Properties predicted by machine learning for real and hypothetical materials (not first-principles results)

## amorphous SiO₂/HfO₂ gate stack with 75% Ta–25% Cs oxide dipole layer
ML-r2SCAN results
remark: a learned potential made the glass; this method failed a lab check; the HfO2 is largely crystalline
change in threshold voltage: -0.804 V